# Machine-learning estimates for known or invented materials (not simulated directly)

Q: What does ML-r²SCAN+rVV10 with HSE06 band edges give for I4/mmm Ca4As2O(001) on P63/mmc MgMoN2(10-10)?
A: The valence band offset Ev(Ca4As2O) − Ev(MgMoN2) is -1.4 eV.

Q: What does ML-r²SCAN+rVV10 with HSE06 band edges give for R-3m LaSb5O12 (10-14) with a R-3c RhF3 (10-14) overlayer?
A: The valence band offset Ev(RhF3) − Ev(LaSb5O12) is 0.6 eV.